Values estimated by a neural network for possibly hypothetical materials (not calculations).

K$_{4}$HgP$_{4}$Te (P-6c2) / ML-r2SCAN+rVV10 / isochoric specific heat at 298 K 0.381 J/(g K)